Estimates, from a fitted model

Columns: ML-estimated band-gap energy [electron-volts]; ML-estimated Debye characteristic temperature [K]; ML-estimated bulk modulus K [GPa]; ML-estimated isotropic shear modulus [GPa]
ZrS$_{1.1}$O$_{0.9}$: 3.16 424 138 53
In0.95Al0.05P: 1.48 307 70 33.9
CsZr$_{0.35}$W$_{1.65}$O$_{6}$: 3.46 284 68 35.8
Cd$_{0.88}$Hg$_{0.12}$Se: 1.24 176 52 15.8
Rb$_{2}$Na$_{4}$Zn$_{0.15}$Co$_{1.85}$O$_{5}$: 1.66 292 48.2 17.2
Al$_{6}$Eu$_{5}$S$_{26}$Sc$_{3}$Sm$_{4}$: 1.66 305 69 32.6
OsSi$_{2}$: 0.94 492 222 125
Yb4Al6Se3S2O10: 2.73 376 112 50
Ca3Lu7TlS14: 2.54 257 68 32.5
CsPbI$_{1.8}$Br$_{1.2}$: 2.08 109 13.3 7.0
CsNb$_{2}$O$_{8}$P: 3.66 379 71 44.2
GaHg$_{2}$KTe$_{4}$: 1.11 133 21.4 10.9
Li$_{2}$PtS$_{3}$: 1.47 281 56 26.2
Na3Tl2As5S10: 2.20 188 20.0 10.4
Ni$_{0.92}$Co$_{0.08}$Br$_{2}$: 2.74 165 20.2 11.0
Zn0.9Fe0.1C2N2: 5.11 264 35.9 12.5
F$_{8}$Hg$_{2}$RbY: 5.18 221 66 18.8
GaAs$_{0.76}$Bi$_{0.24}$: 0.48 283 70 38.5
AsF$_{6}$S$_{2}$Te: 2.84 177 13.7 7.7
Al$_{2}$PSb: 1.84 368 73 38.7
H3AsO4: 5.61 315 23.6 13.6
MgO$_{4}$Te: 3.92 574 154 89
BaTe4Pt2: 0.59 161 39.7 17.3
Mg$_{0.9}$Sn$_{0.1}$O: 5.93 759 144 103